Q: What does ML-DFT-HSE06 give for Pb8CrIr7F48 (R-3)?
A: The estimated band gap is 1.1 eV.

Task: estimate the ML-DFT-r2SCAN result for a Zn4PSe2Cl(101) slab (I-42m).
Answer: ionization potential 6.0 eV

Q: What does ML-DFT-r2SCAN give for an InZnNaF4(111) slab (P21/m) (from the bulk band edges)?
A: The ionization potential is 5.4 eV.

Task: estimate the ML-r2SCAN+rVV10 result for a Hg2Ba(10-11) slab (P6/mmm).
Answer: work function 2.9 eV

Task: estimate the ML-DFT-r2SCAN result for WK3N3 (Cmcm).
Answer: mean electron mass 0.7 electron masses

Q: What does ML-DFT-r2SCAN give for Hf3Li3Cs3Ge2Se2S9 (P1)?
A: The estimated band gap is 1.6 eV.

Task: estimate the ML-DFT-r2SCAN result for PtS2IO8 (C2/m).
Answer: hole mass 4 m_e

Q: What does ML-r2SCAN+U on a learned potential's paths give for O vacancy hopping in MoInO3 (Pnma) (ion charge: -2, path: the easiest)?
A: The migration barrier is 0.6 eV.

Task: estimate the ML-DFT-r2SCAN result for Hf4MnSb2 (I4/mcm).
Answer: shear modulus 58 GPa

Task: estimate the ML-r2SCAN+rVV10 result for C11H11CdClS5 (P-1).
Answer: shear modulus 6 GPa

Task: estimate the ML-r2SCAN+rVV10 result for orthorhombic Bi2TeO6(010) on a SiO2(001) [P41212] substrate (remark: this method failed a lab check).
Answer: work of separation 2.7 J/m²

Task: estimate the ML-DFT-r2SCAN result for Lu3Ni on amorphous HfO2 (remark: a learned potential made the glass).
Answer: unrelaxed work of separation 4.0 J/m²

Q: What does ML-DFT-r2SCAN give for Nb3Sr2FrO10 (Cccm)?
A: The mean electron mass is 0.5 electron masses.

Task: estimate the ML-DFT-HSE06 result for CuMgLi2F9 (Pna21).
Answer: electronic permittivity 2.8

Task: estimate the ML-r2SCAN+rVV10 result for melt-quenched amorphous AlSiBaOxNy (Al:Si:Ba = 62:20:18, O:N = 75:25) (remark: a learned potential made the glass).
Answer: Young's modulus 109 GPa

Task: estimate the ML-r2SCAN with HSE06 band edges result for a CuZn contact on H-terminated diamond(111) (remark: this method failed a lab check).
Answer: electron barrier 4.9 eV

Task: estimate the ML-r2SCAN+rVV10 result for a-Ga39Ni42Sb11Si8 (remark: a learned potential made the glass).
Answer: formation energy -0.2 eV/atom

Q: What does ML-r2SCAN+rVV10 with HSE06 band edges give for an orthorhombic Zr3AlN(010)/rhombohedral Sb2TeSe2(0001) Schottky contact (remark: this method failed a lab check)?
A: The electron barrier is -0.1 eV.

Task: estimate the ML-DFT-r2SCAN result for BaSiF6 (R-3m).
Answer: energy of formation -3.8 eV per atom

Task: estimate the ML-r2SCAN on a learned potential's paths result for Tl migration by the vacancy mechanism in Tl2InP2S7 (C2/m) (charge: 2, path: the easiest).
Answer: migration barrier 0.7 eV

Q: What does ML-r2SCAN+U give for a GaScMgO4(110) slab (P4122)?
A: The ionization potential is 6.1 eV.

Task: estimate the ML-r2SCAN with HSE06's shift result for melt-quenched amorphous Al0.45Si0.34B0.21O1.67 (remark: a learned potential made the glass; this method failed a lab check).
Answer: estimated Tauc gap 6.6 eV

Task: estimate the ML-r2SCAN+rVV10 result for Mo2B(101) (CuAl2 structure) with a CuPd(110) overlayer (remark: this method failed a lab check).
Answer: work of separation 4.1 J/m²

Q: What does ML-r2SCAN+rVV10 give for melt-quenched amorphous As27Te43W30 (remark: a learned potential made the glass)?
A: The density is 7.7 g/cm³.

Task: estimate the ML-r2SCAN with hybrid band edges result for a-B0.9Be0.1O1.45/single-layer MoS2 (remark: a learned potential made the glass; this method failed a lab check).
Answer: electron barrier 3.7 eV

Q: What does ML-r2SCAN with hybrid band edges give for a-B0.7Nd0.3O1.5/single-layer MoS2 (remark: a learned potential made the glass; this method failed a lab check; 4f levels left out)?
A: The electron barrier is 3.3 eV.

Q: What does ML-r2SCAN+rVV10 with HSE06 band edges give for single-layer WS2 supported on Cu3Au(111) (remark: this method failed a lab check)?
A: The electron barrier is 0.6 eV.

Q: What does ML-r2SCAN with HSE06's shift give for melt-quenched amorphous Al0.73Sc0.27O1.5 (remark: a learned potential made the glass; this method failed a lab check)?
A: The estimated Tauc gap is 5.9 eV.

Task: estimate the ML-DFT-r2SCAN result for a ZrSc2Ge2(211) slab (P4/mbm).
Answer: adsorption energy of H by r2SCAN -1.3 eV

Q: What does ML-DFT-r2SCAN give for the In–Ti antisite pair in Ti4InN3 (P63/mmc) (charge: 0)?
A: The energy to exchange two nearby atoms is 4.2 eV.

Task: estimate the ML-r2SCAN with hybrid band edges result for a-Al0.7Zr0.3O1.2N0.3/GaN (remark: a learned potential made the glass; this method failed a lab check).
Answer: electron barrier 1.7 eV

Q: What does ML-DFT-r2SCAN give for PdGaTaO6 (P-1) (at 300 K)?
A: The isotopically pure lattice thermal conductivity is 12 W/(m K).